Formula, Symmetry, Functional, Remark, Result
ZnO(000-1)–Pd interface, -, ML-r2SCAN with HSE06 band edges, this method failed a lab check, n-type SBH 0.6 eV
Cu5S3, #215, ML-r2SCAN+rVV10, -, estimated energy gap 0.0 eV
Nb2Se3 on diamond(001), -, ML-r2SCAN with HSE06 band edges, this method failed a lab check, n-type SBH 3.8 eV
LiAgSn2Si3As6, #23, ML-r2SCAN+rVV10, -, bulk elastic modulus 53 GPa
AlAs homobilayer, -, ML-r2SCAN+rVV10, this method failed a lab check, separation work 0.30 J m⁻²
In0.4375Al0.1875Ga0.375As0.5Sb0.5/In0.6875Al0.3125As on GaSb(001), -, ML-HSE06 with spin–orbit coupling, this method failed a lab check, electron barrier from In0.4375Al0.1875Ga0.375As0.5Sb0.5 into In0.6875Al0.3125As -0.2 eV
Rh15Pt9Sn4, #166, ML-r²SCAN, -, heat of formation -0.2 eV per atom
Be4Ge2Pb2WO12, P-1, ML-HSE06, -, high-frequency dielectric constant 4.1
In0.125Al0.875As0.25Sb0.75/Zn0.3125Mg0.6875S0.25Se0.75 on GaSb(110), -, ML-HSE06 with spin–orbit coupling, this method failed a lab check, hole barrier from In0.125Al0.875As0.25Sb0.75 into Zn0.3125Mg0.6875S0.25Se0.75 1.7 eV
BaLaF5, C2/c, ML-r²SCAN, -, conduction-band effective mass 36 m0
Mg3TaTi3AlZnMo, P4mm, "ML-r2SCAN, from the Fermi surface", -, average plasma frequency ωp 3.1 eV
Rb3Ca2PaO6, #12, ML-r²SCAN, without LO-TO splitting, maximum zone-center phonon frequency (no LO-TO splitting) 569 cm-1